orthorhombic Zn7Ga2Cu2Au6 (#47) by ML-DFT (r2SCAN) -> resistivity times mean free path along best axis 9.5 ×10⁻¹⁶ Ω m²
La2CoCuAu (P21/m) by ML-DFT (r2SCAN) -> resistivity times mean free path along best axis 19.1 ×10⁻¹⁶ Ω m²
orthorhombic Sr2Ni5Si4 (#25) by ML-DFT (r2SCAN) -> resistivity times mean free path along best axis 11.7 ×10⁻¹⁶ Ω m²
monoclinic SrCu2AlP (#8) by ML-DFT (r2SCAN) -> resistivity times mean free path along best axis 15.4 ×10⁻¹⁶ Ω m²
Sr2Pd6SnP (C2/c) by ML-DFT (r2SCAN) -> resistivity times mean free path along best axis 20.8 ×10⁻¹⁶ Ω m²
orthorhombic ZrHf2N4 (#63) by ML-DFT (r2SCAN) -> resistivity times mean free path along best axis 343 ×10⁻¹⁶ Ω m²
Ni5Zn3 (Immm) by ML-DFT (r2SCAN) -> resistivity times mean free path along best axis 9.4 ×10⁻¹⁶ Ω m²
monoclinic Ga16CuAl12 (#8) by ML-DFT (r2SCAN) -> resistivity times mean free path along best axis 11.3 ×10⁻¹⁶ Ω m²
ZnNi15Pd5Au3 (Cmcm) by ML-DFT (r2SCAN) -> resistivity times mean free path along best axis 9.2 ×10⁻¹⁶ Ω m²
orthorhombic Li5Bi4S9 (#31) by ML-r2SCAN+rVV10 -> resistivity times mean free path along best axis 30.1 ×10⁻¹⁶ Ω m²
orthorhombic La3Fe3Ga (#63) by ML-DFT (r2SCAN) -> resistivity times mean free path along best axis 23.1 ×10⁻¹⁶ Ω m²
SrPd2SnCd (P4/nmm) by ML-DFT (r2SCAN) -> resistivity times mean free path along best axis 12.3 ×10⁻¹⁶ Ω m²